| formula | space group | system | functional | remark | result |
|---|---|---|---|---|---|
| Ca₈Sn₅Ti₃O₂₄ | P4/mmm, no. 123 | - | ML-r2SCAN+U shifted to the HSE06 gap | - | birefringence at long wavelengths 0.0102 |
| YMg₂BeO₂F₅ | I4/mmm, no. 139 | - | ML-r2SCAN shifted to the HSE06 gap | - | onset of direct absorption at 10 per μm 8.24 eV |
| LaY₂Co | Cmcm, no. 63 | - | ML-r2SCAN | - | interband ε2 (1 eV) 35.3 |
| Ca₅Ga₂Sb₆ | Pbam, no. 55 | Hᵢ center, in the growth regime where the defect forms most readily | ML-r2SCAN+rVV10 with HSE06 band edges | further charges may be stable | formation energy with Fermi level at valence band top (charge -1) 1.51 eV |
| Ti2Mn2Cr4GeO3 | C2/m | - | ML-r2SCAN | - | mean phonon frequency 265 cm-1 |
| interface between Li and AlGaN₂(0001̄) | - | - | ML-r2SCAN with HSE06 band edges | this method failed a lab check | hole barrier 2.52 eV |
| TaGa3 | Pmmn | - | ML-r2SCAN | - | widest phonon gap 0 cm-1 |
| P-3m1 PtS2(0001) on Pnma CaTiO3(001), fit 2 | - | - | ML-r2SCAN+rVV10 with HSE06 band edges | - | conduction offset (film less substrate) -1.34 eV |